These notes report only estimates from a machine-learned model of what the named methods would give, not calculations or measurements. Some random noise has been added.

As for an interstitial Zn atom and Ba on the Al sublattice in adjacent positions in the Al2O3 (C2/m) lattice, the pair binding energy (neutral charge states, negative if unbound) with surrogate HSE06 comes out at about 6.0 eV.
For an added Hf atom on top of the layer trapped at a vacant Te site in monolayer MoTe2, the pair stabilization energy (energy saved by combining two neutral defects into a neutral complex) at the surrogate HSE06 level of theory is 1.5 eV.
For the binding energy (cost of moving the two defects far apart, all species neutral) for Br at a site normally held by O in the first coordination shell of one Y atom in place of a host Al atom in θ-Al2O3, the surrogate HSE06 value is 0.4 eV.
Next is a single In atom replacing Zn as a nearest neighbour of the Sr_Zn substitutional defect in zinc-blende ZnS, where surrogate HSE06 puts the defect-pair binding energy (all species neutral, positive for attraction) at 0.88 eV.
At the surrogate HSE06 level, the pair dissociation energy (energy needed to split the neutral pair into isolated neutral defects) for cuprite Cu2O with Sc occupying one Cu site sitting right next to the Na-on-Cu substitution is 1.07 eV.
In the case of the nearest-neighbour pair of substitutional Sb on the N site and the Cl interstitial in BN (F-43m), the pair stabilization energy (energy saved by combining two neutral defects into a neutral complex) from surrogate HSE06 is 1.7 eV.
Entry for the W monovacancy adjacent to Re on the W sublattice in bulk 2H-WSe2: surrogate HSE06 pairing energy (isolated neutral defects minus neutral pair, positive if bound) = 0.28 eV.
This section concerns the Mo_Ga substitutional defect and interstitial Pt on neighbouring sites in In0.5Ga0.5As, with In and Ga in alternate (001) planes (the real alloy is mostly random), whose association energy (energy released on pairing, with all species neutral) in surrogate HSE06 is 1.22 eV.
In this work, the defect binding energy (pair and separate parts all uncharged, positive means bound) for the nearest-neighbour pair of a single Cr interstitial and the N interstitial in litharge-type SnO at the surrogate HSE06 level is 1.50 eV.
The surrogate HSE06 result for the pair binding energy (neutral charge states, negative if unbound) of wurtzite AlN with Co occupying one Al site sitting right next to the O-on-N substitution is 1.6 eV.
The surrogate HSE06 functional places the pair binding energy (neutral charge states, negative if unbound) for an interstitial Ni atom immediately neighbouring one P atom in place of a host N atom in cubic BN at 1.6 eV.
This section concerns the Si-on-O substitution paired with one Li atom in an interstitial position at nearest-neighbour distance in HfZrO4, whose binding energy (drop in energy from two distant neutral defects to one neutral pair) in surrogate HSE06 is 1.8 eV.
The binding energy that surrogate HSE06 assigns to Te substituting for O and the Li_i defect on neighbouring sites in litharge-type SnO (remark: all defects neutral) is 0.38 eV.
Within surrogate HSE06, the neutral-pair binding energy (positive when the pair is more stable than its separate neutral parts) for a single Br atom replacing F adjacent to one O atom in place of a host F atom in CaF2 comes to 0.3 eV.
In surrogate HSE06, the binding energy associated with a pair of adjacent defects in wurtzite GaN comprising an empty Ga lattice site and P substituting for Ga (remark: all defects neutral) is 4.5 eV.
With exchange and correlation described by surrogate HSE06, the binding energy (cost of moving the two defects far apart, all species neutral) for one Na atom in an interstitial position next to Na at an interstitial site in β-Ga2O3 is 0.9 eV.
Within surrogate HSE06, the defect-pair binding energy for the first-neighbour pair formed by interstitial vanadium and Ca occupying one Zn site in ZnTe (remark: all defects neutral) comes to 0.1 eV.
Checked the surrogate HSE06 defect-defect binding energy for the 1NN complex of a single As atom replacing Be with a vacancy on the Be sublattice in BeO (P63mc) (remark: all defects neutral) and got 7.9 eV.
